{"formula": "amorphous boron barium hafnium oxynitride (Ba/(B+Ba+Hf) = 0.37, Hf/(B+Ba+Hf) = 0.08, N/(N+O) = 0.18)", "xc": "ML-r2SCAN+rVV10", "remark": "a learned potential made the glass", "Young's modulus [GPa]": 46.1}
{"formula": "Nd2Hg", "sg": "Pnma, No. 62", "xc": "ML-DFT (r2SCAN)", "formation energy [eV per atom]": -0.43}
{"formula": "bcc K(100)/monoclinic LaNbO4(110) contact", "xc": "ML-r2SCAN+rVV10 with HSE06 band edges", "remark": "this method failed a lab check", "φBn [eV]": 0.69}
{"formula": "HgC2Te4·3H2O", "sg": "P-1, No. 2", "xc": "ML-r2SCAN and r2SCAN+rVV10", "static k value": 11.6}
{"formula": "Zr7SnO", "sg": "P3m1, No. 156", "xc": "ML-DFT (r2SCAN)", "formation energy [eV per atom]": -0.78}
{"formula": "La6Cd2TlSe9", "sg": "P1, No. 1", "xc": "ML-HSEsol", "formation energy [eV per atom]": -1.83}
{"formula": "SrV2O6 (100)", "sg": "C2/m, No. 12", "xc": "ML-DFT (r2SCAN)", "surface energy per unit area [J/m²]": 0.50}
{"formula": "single-layer GeS contacted by NbC(100)", "xc": "ML-r2SCAN+rVV10 with HSE06 band edges", "remark": "this method failed a lab check", "φBn [eV]": 0.56}
{"formula": "LiMn4O8", "sg": "P2_12_12_1, No. 19", "xc": "ML-GW (G₀W₀@r2SCAN)", "predicted energy gap [eV]": 1.84}
{"formula": "CaAuZn2Al", "sg": "Imm2, No. 44", "xc": "ML-DFT (r2SCAN)", "bulk modulus B0 [GPa]": 73}
{"formula": "Ni9Sn2Si", "sg": "P4/mmm, No. 123", "xc": "ML-hybrid DFT (HSE06)", "predicted energy gap [eV]": 0.00}
{"formula": "ScTa3W2C4 (100)", "sg": "Pmmn, No. 59", "xc": "ML-DFT (r2SCAN)", "surface energy per unit area [J/m²]": 2.38}